At the ML-HSE06 + SOC level, the interface of ZnO with AlGaN (Al fraction 0.0625), (0001) orientation, at the in-plane lattice constant of In<sub>0.3125</sub>Al<sub>0.6875</sub>N (remark: this method failed a lab check) shows a valence-band edge of the first layer above that of the second layer of 0.06 eV.
At the ML-r2SCAN level, the (01-18) facet of rhombohedral Sc<sub>4</sub>Hf<sub>3</sub>N<sub>8</sub> in #166 shows an E<sub>surf</sub> of 1.40 J m⁻².
According to ML-r2SCAN+U, the La_Ta + Ta_La antisite pair in orthorhombic La<sub>3</sub>TaO<sub>7</sub> in #19 (charge: 0) has an energy cost of swapping two nearby atoms of 2.14 eV.
According to ML-r2SCAN, cubic ZrCoRhGa in #216 has a modulus of rigidity of 70 GPa.